Predictions of a model fitted to DFT for real and hypothetical materials (not calculations).

formula & method & remark & result \\
\hline
GaAs/In0.4375Al0.125Ga0.4375P grown on InP(001) & ML-HSE06 + SOC & this method failed a lab check & valence band offset Ev(GaAs) − Ev(In0.4375Al0.125Ga0.4375P) 0.47 eV \\
Al0.625Ga0.375P/In0.5Ga0.5P on GaAs(001) & ML-HSE06 + SOC & this method failed a lab check & valence band offset Ev(Al0.625Ga0.375P) − Ev(In0.5Ga0.5P) -0.18 eV \\